Compound, Space group, System, Functional, Remark, Result
Y6CuS4, "Cmcm, No. 63", -, ML-r2SCAN+D4, -, enthalpy of formation -1.7 eV atom⁻¹
Dy2SiO5, "C2/c, No. 15", -, ML-PBE0, 4f levels left out, predicted bandgap 7.1 eV
"glassy silicon-tellurium-selenium (32 at.% Si, 55 at.% Te and 13 at.% Se)", -, -, ML-r2SCAN+rVV10, a learned potential made the glass, tensile modulus 15 GPa
trigonal ZrTe2(0001)/rhombohedral Al2O3(11-23) interface, -, -, ML-r2SCAN+rVV10 with HSE06 band edges, this method failed a lab check, n-type Schottky barrier 5.6 eV
TaTiV7Cr7, "Im-3m, No. 229", (3 2 1) surface, ML-DFT (r2SCAN), -, surface energy σ 2.5 J/m2
TcIrSi3, "Pna21, No. 33", (2 1 0) surface, ML-DFT (r2SCAN), -, surface energy σ 2.0 J/m2
monolayer PtSe2 on VN(100), -, -, ML-r2SCAN+rVV10, -, unrelaxed interfacial cleavage energy 0.8 J/m2
TaTe2S, P4/mcc, -, ML-DFT (r2SCAN), -, enthalpy of formation -0.5 eV atom⁻¹